crystal, method, remark, electron injection barrier [eV]
Fm-3m NdSe(100) on Fm-3m KBr(110), ML-r2SCAN+rVV10 with HSE06 band edges, this method failed a lab check; 4f levels left out, 0.74